| Compound | Space group | Method | Result |
|---|---|---|---|
| AcMnNi2P3SeO16 | P-1 | ML-r2SCAN+U shifted to the HSE06 gap | efficiency of an ideal solar cell 0.5 μm thick by direct absorption 12.9 % |
| cubic As6CrHf2Nb3 | Pm-3m | ML-DFT-r2SCAN | absorption of a small sphere in water (700 to 1350 nm) 5.51 μm²/μm³ |